{"compound": "bilayer Ag2As4Se3Cl2", "method": "ML-r²SCAN+rVV10", "remark": "this method failed a lab check", "work of separation [J m⁻²]": 0.32}
{"compound": "Ga0.6Ta0.4O1.9 glass", "method": "ML-r²SCAN+rVV10", "remark": "a learned potential made the glass", "ρ [g/cm3]": 6.3}
{"compound": "monolayer SnS2 on Rh(111)", "method": "ML-r²SCAN+rVV10", "unrelaxed W_sep [J m⁻²]": 3.2}
{"compound": "rhombohedral Rh5Ge2 (rhodium germanide)", "space_group": "R-3m", "method": "ML-DFT (r2SCAN)", "plasma energy [eV]": 4.9}
{"compound": "monoclinic Rh2SnGe (rhodium tin germanide)", "space_group": "P21", "method": "ML-DFT (r2SCAN)", "E_form [eV/atom]": -0.5}
{"compound": "stannite-type Cu2FeGeSe4", "system": "neutral Se vacancy defect (Vac_{Se}), Se-rich regime", "method": "ML-DFT (r2SCAN)", "E_form [eV]": 2.4}
{"compound": "amorphous silicon phosphorus oxide (P/(Si+P) = 0.45)", "method": "ML-DFT (r2SCAN)", "remark": "a learned potential made the glass", "static dielectric constant ε0": 4.3}
{"compound": "SrxPb1−xZrO3 (x = 0.5)/BaxSr1−xZrO3 (x = 0.5) heterojunction, pseudomorphic on SrZr0.75Sn0.25O3(001)", "method": "an ML model of a dielectric-dependent hybrid+SOC", "remark": "this method failed a lab check", "band offset CBM(Ba0.5Sr0.5ZrO3) − CBM(Sr0.5Pb0.5ZrO3) [eV]": 0.0}
{"compound": "tetragonal Mg4Se3S", "space_group": "P-4m2", "system": "(1 1 0)-oriented surface", "method": "ML-r²SCAN+rVV10", "ionization potential [eV]": 6.5}
{"compound": "cubic CsFeSb (cesium iron antimonide)", "space_group": "F-43m", "system": "substitutional Sn on the Sb site (Sn_{Sb})", "method": "ML-r²SCAN with HSE06 band edges", "remark": "further charges may be stable", "acceptor ionization energy (-/0) [eV]": 0.6}
{"compound": "CdZnSe2", "space_group": "Cm", "system": "Cr on Zn's site, in the growth that favours it most", "method": "ML-r²SCAN+rVV10 with HSE06 band edges", "remark": "further charges may be stable", "defect formation energy E^f for a mid-gap Fermi level [eV]": 0.8}
{"compound": "Sr8Sb4OF2", "space_group": "I4/mmm", "system": "interstitial H", "method": "an ML model of the study of a defect (r²SCAN+rVV10, against HSE06's band edges)", "remark": "further charges may be stable", "defect formation enthalpy at mid-gap EF under the growth conditions most favourable to the defect [eV]": 0.9}